Estimated by a model fitted to DFT

P3121 BaZnO2(01-12) on P4/nmm BaHCl(101) by estimated r2SCAN+rVV10 => ideal work of separation (W_sep) 0.86 J m⁻²
cubic ZrW2 (110)/cubic SrTiO3 (110) by estimated r2SCAN+rVV10 (remark: this method failed a lab check: work of separation) => ideal work of separation (W_sep) 2.64 J m⁻²